Estimates, from a fitted model

Columns: ML-estimated fundamental band gap [eV]; ML-estimated fusion temperature [K]
ScH₃ (scandium trihydride), 2.4 1218
Y₂Te₁.₂S₁.₈, 2.1 1885
KBaH₂C₂S₅F, 3.4 674
Li₀.₅Zn₀.₅Ge₁.₂₆Ga₀.₇₄N₃, 3.4 1681
NdAlGe₂O₇, 5.3 1699
IrIO, 1.4 1233
hexagonal Al₀.₈Ga₀.₂N (P6₃mc, hexagonal), 5.3 2496
Sr₃In₂O₅Cl₂, 3.7 1653
Pr₂MoS₃O₁₂, 3.2 1086
Br₁₂Ce₅Cu₂Hf₂Rb, 1.6 1081
Zn₀.₂Hg₀.₈Se, 0.40 1088
tetragonal GdBr₀.₇₅Cl₀.₂₅O (P4/nmm, tetragonal), 5.5 1752
La₂Li₀.₂₂Cu₀.₇₈O₄, 2.1 1956
AgYGeO4, 3.4 1501
K₀.₉₉Na₀.₀₁PH₂O₂, 6.1 582
AgAl₀.₉₁Ga₀.₀₉Te₂, 2.1 1094
AgCu₃TiO₄, 1.8 1216
Ba₀.₂Ca₀.₈H₂S₂, 4.0 823
B₀.₅₁Ga₀.₄₉P, 2.1 1732
Ga₃AgTe₅, 1.2 1030
YHO₂, 5.8 1644
CuTl6Se2O10, 2.3 857
Lu₀.₁Y₁.₉CrSbO₇, 2.9 2217
Ga1.8Cu0.14S2.86, 2.6 1349